Surrogate-model predictions

monoclinic Co₂Al₉(101)/loellingite FeAs₂(001) by ML-predicted r²SCAN+rVV10 (remark: this method failed a lab check: work of separation) → W_sep 2.75 J m⁻²
hexagonal PtSb(10-10)/L10 NbIr(110) by ML-predicted r²SCAN+rVV10 → W_sep 3.22 J m⁻²
orthorhombic CaH₂(001)/cubic Rb₂SnCl₆(111) by ML-predicted r²SCAN+rVV10 → W_sep 0.46 J m⁻²
rhombohedral Ti₂O₃(01-12)/hexagonal WN(0001) by ML-predicted r²SCAN+rVV10 → W_sep 3.97 J m⁻²
bcc Na(100)/L12 ThRh₃(110) by ML-predicted r²SCAN+rVV10 → W_sep 1.64 J m⁻²
cubic SrF₂(110)/orthorhombic Sb₂Se₃(100) by ML-predicted r²SCAN+rVV10 → W_sep 0.24 J m⁻²
hcp Er(10-10)/orthorhombic HfSi(001) by ML-predicted r²SCAN+rVV10 → W_sep 2.73 J m⁻²